ordered Cd2AsS3Br0.5Cl0.5 in No. 11 | ML-r2SCAN+rVV10 | CBM effective mass: 0.58 m_0
C14H14CdCl2N2O in No. 2 | ML-r2SCAN+rVV10 | CBM effective mass: 6.7 m_0
CoGa2F8 in No. 14 | ML-r2SCAN+U | CBM effective mass: 0.82 m_0
Cs2CaMg2F8 in No. 113 | ML-r2SCAN meta-GGA | CBM effective mass: 0.52 m_0
ordered Ba0.5Sr0.5Cd2Sb2 in No. 1 | ML-r2SCAN meta-GGA | CBM effective mass: 0.228 m_0
CuGeMoO6 in No. 102 | ML-r2SCAN+U | CBM effective mass: 2.8 m_0
Sr2CuVO6 in No. 225 | ML-r2SCAN meta-GGA | CBM effective mass: 1.72 m_0
Na2SiSe3 in No. 36 | ML-r2SCAN meta-GGA | CBM effective mass: 0.66 m_0
Ra3USc2Sb6 in No. 12 | ML-r2SCAN meta-GGA | CBM effective mass: 6.7 m_0
CaCd7Te8 in No. 216 | ML-r2SCAN+rVV10 | CBM effective mass: 0.132 m_0
Ag3InHfO5 in No. 9 | ML-r2SCAN meta-GGA | CBM effective mass: 0.49 m_0
LiHoS2 in No. 227 | ML-r2SCAN+rVV10 | CBM effective mass: 0.45 m_0